# Estimates from a network trained on simulations for materials that may not exist

N3ZnZr4 (No. 194); ML-HSE06 hybrid DFT; estimated bandgap energy: 0.00 eV
LaScGa3 (Cmcm); ML-r2SCAN meta-GGA; bulk modulus K: 74 GPa
GaZrF7 (Pnma), (001) surface; ML-r2SCAN meta-GGA; ionisation energy: 10.27 eV
Tb3CuSiSe7 (P63), Mg on Tb's site; ML-r²SCAN with HSE06 band edges (remark: further charges may be stable; 4f levels left out); acceptor ionization energy (-1/0): 0.41 eV
KAl(CO3)2 (R3); ML-r2SCAN meta-GGA; estimated bandgap energy: 5.58 eV
(110)-oriented Pd3Pt12Ru surface (No. 123); ML-r2SCAN meta-GGA; work function: 5.32 eV
film of Nb(110) on NiSi(111) (MnP structure); ML-r²SCAN+rVV10 (remark: this method failed a lab check); ideal work of separation: 4.23 J m-2
Fm-3m Ag(111) on R-3m Ge4As2Te7(0001); ML-r²SCAN+rVV10 with HSE06 band edges (remark: this method failed a lab check); n-type SBH: -0.03 eV
(112)-oriented Hg2SiTe4 surface (No. 82); ML-r²SCAN+rVV10; specific surface energy: 0.44 J m-2
WSi2/N-terminated diamond(100); ML-r2SCAN meta-GGA; interface energy per unit area: 3.87 J m-2
Al0.1875Ga0.8125Sb/InAs heterostructure, coherently strained to (001)-oriented AlSb; ML-HSE06 + SOC (remark: this method failed a lab check); conduction band lineup (InAs measured from Al0.1875Ga0.8125Sb): -0.98 eV
CLiTi3 (No. 63); ML-r2SCAN meta-GGA; G: 61 GPa
gold (No. 225), arsenic dissolved at low concentration; ML-r2SCAN meta-GGA; ΔH_sol (elemental solute reference): 0.94 eV
Bi2CaCs2Sr (No. 58); ML-HSE06 hybrid DFT; estimated bandgap energy: 1.41 eV
Cd3Os on amorphous HfO2; ML-r2SCAN meta-GGA (remark: a learned potential made the glass); rigid work of separation: 0.67 J m-2
(010)-oriented ordered SiTe0.25S0.75 surface (No. 31); ML-r²SCAN+rVV10; ionisation energy: 4.73 eV
amorphous silicon yttrium aluminum oxynitride (Si0.66Y0.27Al0.07O1.114N0.477); ML-r2SCAN meta-GGA (remark: a learned potential made the glass); per-atom formation energy: -2.55 eV per atom
(210)-oriented HfSiW surface (No. 62); ML-BEEF-vdW, on RPBE's structures; O adsorption energy (BEEF-vdW): -2.02 eV
1L SnSe2 in contact with Bi(0001); ML-r²SCAN+rVV10; unrelaxed W_sep: 0.37 J m-2
O12Sm5Tm3 (No. 53), O_i; ML-HSE06 hybrid DFT (remark: further charges may be stable; 4f levels left out); acceptor ionization energy (-1/0): 1.72 eV
F7InSn (No. 14), at 300 kelvin; ML-r2SCAN meta-GGA; lattice thermal conductivity κl in the absence of isotopic disorder: 2.54 W m-1 K-1
Pt3Sc deposited on a-SiO2; ML-r2SCAN meta-GGA (remark: a learned potential made the glass; this method failed a lab check); EWF: 4.44 eV
BaF2MnOSe2Sr2 (No. 31), Sr vacancy migration, ion charge: 2, path: the easiest; ML-HSE06 on a learned potential's paths; activation energy for migration: 1.23 eV
Cu2PdRh3 (No. 123); ML-r2SCAN meta-GGA; E_f: 0.06 eV per atom
amorphous Te65Bi14Pb11Ta10 oxide; ML-r²SCAN+rVV10 (remark: a learned potential made the glass); mass density: 6.51 g cm⁻³
GaK2NaO3 (No. 67); ML-HSE06 hybrid DFT; high-frequency dielectric constant: 2.75
film of Rh(001) on GaPO4(01−12) (berlinite structure); ML-r²SCAN+rVV10 with HSE06 band edges; n-type SBH: 2.71 eV
a-As0.44Sr0.26Sb0.16In0.14; ML-r2SCAN meta-GGA (remark: a learned potential made the glass); static k value: 21.9
Ba(110) on CaZrO3(001) (orthorhombic perovskite structure); ML-r²SCAN+rVV10 with HSE06 band edges; n-type SBH: 0.71 eV
amorphous Ge18Te71Se11; ML-r²SCAN with HSE06's shift (remark: a learned potential made the glass; this method failed a lab check); estimated Tauc optical gap: 0.68 eV
I-42d SiO2(100) on I-42d CuGaSe2(101); ML-r²SCAN+rVV10 with HSE06 band edges; valence band lineup (SiO2 measured from CuGaSe2): -4.00 eV
PrTaIr6 (P4/mmm), (211) surface; ML-r2SCAN meta-GGA; specific surface energy: 2.27 J m-2